Estimates from a network trained on simulations for known or invented materials (not simulated directly)

Calculations on Ti3LiC (Pm-3m, No. 221) with ML-DFT-r2SCAN yield a reflectance at the local minimum of the reflection spectrum of 43 %.

With ML-DFT-r2SCAN, we obtain for CuIn3 (P6_3/mmc, No. 194) a reflectance at the local minimum of the reflection spectrum of 81 %.

Calculations on Sc2Au2Ga15 (R-3m, No. 166) with ML-DFT-r2SCAN yield a reflectance at the local minimum of the reflection spectrum of 69 %.

Calculations on Ba3LaZn4 (P4/mmm, No. 123) with ML-DFT-r2SCAN yield a reflectance at the local minimum of the reflection spectrum of 55 %.

With ML-DFT-r2SCAN, we obtain for Ca3RhIn3Si2 (P-62m, No. 189) a reflectance at the local minimum of the reflection spectrum of 45 %.

With ML-r2SCAN+rVV10, we obtain for La2CoZnBi (P4/mmm, No. 123) a reflectance at the local minimum of the reflection spectrum of 45 %.

With ML-DFT-r2SCAN, we obtain for Ca10Co4Si2Ge6Ru5Rh3 (Ibam) a reflectance at the local minimum of the reflection spectrum of 42 %.

Calculations on Rh3Pb2Se2 (R-3m, No. 166) with ML-DFT-r2SCAN yield a reflectance at the local minimum of the reflection spectrum of 41 %.